Within ML-r2SCAN meta-GGA, Cd2TeS (space group P-4m2) is found to have a hole mass of 0.58 m_e.